These calculated values have been blurred a little, so none is exact

Task: estimate the approximate HSE06 result for zinc incorporated on the gallium sublattice next to zinc incorporated on the gallium sublattice in beta-gallium oxide [No. 12] (remark: the host may rearrange around Zn_Ga–Zn_Ga(+1)).
Answer: transition level above valence band (+1/0) 1 eV

Task: estimate the approximate HSE06 result for scandium incorporated on the titanium sublattice next to magnesium incorporated on the titanium sublattice in tetragonal strontium titanate [No. 140] (remark: sensitive to the host's soft mode; the perfect host can distort, which the reference lacks).
Answer: binding energy (positive if they attract) (Mg_Ti(-2) + Sc_Ti(-1) → Mg_Ti–Sc_Ti(-3)) -0.54 eV

Task: estimate the approximate HSE06 result for N on O's site next to a vacancy of O in rhombohedral LaAlO3 [R-3c].
Answer: binding energy (positive if they attract) (Fermi level at mid-gap) 0.46 eV

Task: estimate the approximate HSE06 result for interstitial hydrogen next to interstitial hydrogen in zircon-type ZrSiO4.
Answer: binding energy (positive if they attract) (H_i(-1) + H_i(+1) → H_i–H_i(0)) 1.19 eV

Task: estimate the approximate r2SCAN result for chromium interstitial migration in tetragonal tin monoxide (q=0, unpaired electrons: 2) (remark: At the lowest form or the saddle a carrier is only weakly bound, and spreads over much of the supercell; If the spin changes on the way, to 4 unpaired electrons, the barrier in r2SCAN in the smaller cell could be as low as 1.52 eV).
Answer: migration barrier (within the (0 0 1) plane) 2.15 eV

Task: estimate the approximate HSE06 result for Au on Si's site next to Ge on Si's site in diamond cubic Si [Fd-3m] (remark: at or just beyond a band edge in HSE06).
Answer: transition level above valence band (+2/+1) 0.06 eV

Q: What does approximate HSE06 give for antisite nitrogen on the boron sublattice next to beryllium incorporated on the boron sublattice in hexagonal boron nitride?
A: The transition level above valence band (0/-1) is 3.87 eV.

Q: What does approximate HSE06 give for Hf on In's site next to a vacancy of In in InGaZnO4 [P2/m] (an ordered alloy) (remark: the host may rearrange around Hf_In–v_In(+1); Hf_In–v_In can rearrange into a lower defect)?
A: The transition level above valence band (+1/-1) is 1.08 eV.